Estimates, from a fitted model

# ML-estimated formation enthalpy [eV atom⁻¹]; ML-estimated thermal conductivity κ [W/(cm K)]; ML-estimated atomic volume [Å³]; ML-estimated bulk modulus [GPa]; ML-estimated shear modulus [GPa]
HfCo2S4 -1.0 0.0227 16.94 74 44
K9Fe21Co2Ni2 0.12 0.103 20.0 44.1 21
YbSnCl7 -1.7 0.0121 28.6 13.7 7.6
H4O4SW -1.2 0.0160 11.84 19.2 10
SiCu3 -0.09 0.84 11.92 145 61
BiTeF -1.1 0.0108 25.6 35.5 13
Gd3Co3MoO12 -2.5 0.0252 11.73 158 70
NaIr2 0.01 0.198 16.71 172 64
GeBr3 -0.72 0.0107 33.8 8.5 4.9
CsEuSe2 -1.8 0.0135 33.3 33.8 16
ZnH6SeO7 -1.1 0.0128 9.68 33.9 16
Bi2Sn3 -0.05 0.110 29.8 43.5 16
EuBr3 -2.0 0.0114 30.1 23.8 11
SiNi2H2S5 (Imm2) -0.51 0.0287 16.84 32.0 19
LiBrO3 -0.74 0.0143 13.27 30.4 19
La2As -1.2 0.052 29.3 62 33